Estimates for ideal, clean interfaces

CuAl2(110) [I4/mcm] with a CuAu3(111) [Pm-3m] overlayer was studied in ML-r2SCAN+rVV10, where its separation work equals 2.71 J/m². Im-3m Ta(110) on Cmc21 Bi2SiO5(110) was studied in ML-r2SCAN+rVV10 (remark: this method failed a lab check: work of separation), where its separation work equals 2.67 J/m². Cr(100) [Im-3m] with a Pd3S(001) [Cmcm] overlayer was studied in ML-r2SCAN+rVV10, where its separation work equals 3.5 J/m². Within ML-r2SCAN+rVV10, V2B3(010) [Cmcm] with a Ti2GaC(0001) [P63/mmc] overlayer is found to have a separation work of 4.47 J/m². Within ML-r2SCAN+rVV10, Th3N4(0001) [R-3m] with an Ag2SiS3(001) [P21/c] overlayer is found to have a separation work of 0.73 J/m². RuO2(110) [P42/mnm] with a Pb(100) [Fm-3m] overlayer was studied in ML-r2SCAN+rVV10, where its separation work equals 1.39 J/m². CuCl(110) [F-43m] with a Bi2Te3(0001) [R-3m] overlayer was studied in ML-r2SCAN+rVV10, where its separation work equals 0.27 J/m². BaBr2(001) [Pnma] with an Ag(111) [Fm-3m] overlayer was studied in ML-r2SCAN+rVV10 (remark: this method failed a lab check: work of separation), where its separation work equals 0.49 J/m².